Properties predicted by machine learning

With ML-r²SCAN with HSE06 band edges, we obtain for ScAg on 6H-SiC(000-1) (remark: this method failed a lab check) a barrier height ΦBp of 1.69 eV. With ML-r²SCAN with HSE06 band edges, we obtain for the erbium monosulfide/diamond(110) metal-semiconductor junction (remark: this method failed a lab check; 4f levels left out) a barrier height ΦBp of 1.04 eV. With ML-r²SCAN with HSE06 band edges, we obtain for the Zr2Pd/boron arsenide (001) metal-semiconductor junction (remark: this method failed a lab check) a barrier height ΦBp of 0.76 eV. With ML-r²SCAN with HSE06 band edges, we obtain for the La5Si3/zinc oxide (0001) metal-semiconductor junction (remark: this method failed a lab check) a barrier height ΦBp of 3.05 eV. Calculations on the palladium diarsenide/zinc oxide (0001) metal-semiconductor junction with ML-r²SCAN with HSE06 band edges (remark: this method failed a lab check) yield a barrier height ΦBp of 2.55 eV. Calculations on the Lu5Si3/aluminum nitride (0001) metal-semiconductor junction with ML-r²SCAN with HSE06 band edges (remark: this method failed a lab check) yield a barrier height ΦBp of 3.42 eV. With ML-r²SCAN with HSE06 band edges, we obtain for Cu2As on AlN(0001) (remark: this method failed a lab check) a barrier height ΦBp of 3.39 eV. Calculations on TaB2 on F-terminated diamond(111) with ML-r²SCAN with HSE06 band edges (remark: this method failed a lab check) yield a barrier height ΦBp of 4.48 eV. Calculations on the Nb3Au2/AlGaN2(0001) metal-semiconductor junction with ML-r²SCAN with HSE06 band edges (remark: this method failed a lab check) yield a barrier height ΦBp of 2.93 eV. With ML-r²SCAN with HSE06 band edges, we obtain for the TaRh3/4H-SiC(0001) metal-semiconductor junction (remark: this method failed a lab check) a barrier height ΦBp of 1.47 eV. Calculations on the V2Ga5/AlGaN2(000-1) metal-semiconductor junction with ML-r²SCAN with HSE06 band edges (remark: this method failed a lab check) yield a barrier height ΦBp of 2.46 eV. With ML-r²SCAN with HSE06 band edges, we obtain for YNi3 on GaN(10-10) (remark: this method failed a lab check) a barrier height ΦBp of 2.06 eV. Calculations on the Nb3Te/silicon(111) metal-semiconductor junction with ML-r²SCAN with HSE06 band edges (remark: this method failed a lab check) yield a barrier height ΦBp of 0.73 eV. With ML-r²SCAN with HSE06 band edges, we obtain for TiSb2 on 6H-SiC(000-1) (remark: this method failed a lab check) a barrier height ΦBp of 1.80 eV. Calculations on the yttrium dihydride/6H-SiC(000-1) metal-semiconductor junction with ML-r²SCAN with HSE06 band edges (remark: this method failed a lab check) yield a barrier height ΦBp of 0.96 eV. Calculations on the ScNiSi/β-Ga2O3(100) metal-semiconductor junction with ML-r²SCAN with HSE06 band edges (remark: this method failed a lab check) yield a barrier height ΦBp of 4.15 eV. Calculations on HfN on Si(110), with segregated Ga with ML-r²SCAN with HSE06 band edges (remark: this method failed a lab check) yield a barrier height ΦBp of 0.55 eV. Calculations on the V3Pt/6H-SiC(000-1) metal-semiconductor junction with ML-r²SCAN with HSE06 band edges (remark: this method failed a lab check) yield a barrier height ΦBp of 1.88 eV. Calculations on the ruthenium diboride/silicon(111) metal-semiconductor junction, with segregated Ga with ML-r²SCAN with HSE06 band edges (remark: this method failed a lab check) yield a barrier height ΦBp of 0.45 eV. Calculations on the Ti2Pd/gallium phosphide (001) metal-semiconductor junction with ML-r²SCAN with HSE06 band edges (remark: this method failed a lab check) yield a barrier height ΦBp of 1.23 eV. Calculations on the ScCu2Ga/3C-SiC(001) metal-semiconductor junction with ML-r²SCAN with HSE06 band edges (remark: this method failed a lab check) yield a barrier height ΦBp of 1.84 eV. With ML-r²SCAN with HSE06 band edges, we obtain for the Ti3Pt5/InGaP2(001) metal-semiconductor junction (remark: this method failed a lab check) a barrier height ΦBp of 0.98 eV. Calculations on the HfNi2Si2/InGaAs2(110) metal-semiconductor junction with ML-r²SCAN with HSE06 band edges (remark: this method failed a lab check) yield a barrier height ΦBp of 0.61 eV. With ML-r²SCAN with HSE06 band edges, we obtain for the YPt2/H-terminated diamond(001) metal-semiconductor junction (remark: this method failed a lab check) a barrier height ΦBp of 1.38 eV. Calculations on the scandium arsenide/Cd2SeTe(001) metal-semiconductor junction with ML-r²SCAN with HSE06 band edges (remark: this method failed a lab check) yield a barrier height ΦBp of 1.07 eV. Calculations on the ZrZn2/AlGaN2(000-1) metal-semiconductor junction with ML-r²SCAN with HSE06 band edges (remark: this method failed a lab check) yield a barrier height ΦBp of 2.42 eV. Calculations on VPd3 on InP(001) with ML-r²SCAN with HSE06 band edges (remark: this method failed a lab check) yield a barrier height ΦBp of 0.92 eV. With ML-r²SCAN with HSE06 band edges, we obtain for the VCoSi/gallium nitride (0001) metal-semiconductor junction (remark: this method failed a lab check) a barrier height ΦBp of 2.51 eV. With ML-r²SCAN with HSE06 band edges, we obtain for the ScGa3/AlGaN2(000-1) metal-semiconductor junction (remark: this method failed a lab check) a barrier height ΦBp of 2.74 eV. With ML-r²SCAN with HSE06 band edges, we obtain for NiSb on AlGaN2(0001) (remark: this method failed a lab check) a barrier height ΦBp of 2.70 eV. Calculations on the Ta3Au/silicon(111) metal-semiconductor junction with ML-r²SCAN with HSE06 band edges (remark: this method failed a lab check) yield a barrier height ΦBp of 0.71 eV. With ML-r²SCAN with HSE06 band edges, we obtain for the ZrOs/N-terminated diamond(111) metal-semiconductor junction (remark: this method failed a lab check) a barrier height ΦBp of 3.76 eV.